NbVO5 (space group P21/m), Nb migration by the interstitial mechanism, charge: 1, path: the easiest; ML-HSE06 on a learned potential's paths; migration energy barrier 1.71 eV
Bi2O2Se (space group I4/mmm, No. 139), migration of the oxygen vacancy, ion charge: -2, path: the easiest; ML-r2SCAN on a learned potential's paths; migration energy barrier 0.34 eV
Cs3Ga13As10 (space group P42/mmc), Ga migration by the vacancy mechanism, charge: 2, path: the easiest; ML-r2SCAN+rVV10 on a learned potential's paths; migration energy barrier 1.34 eV
BeP2 (space group P43212, No. 96), migration of the beryllium vacancy, ion charge: 2, path: the easiest; ML-HSE06 on a learned potential's paths; migration energy barrier 2.03 eV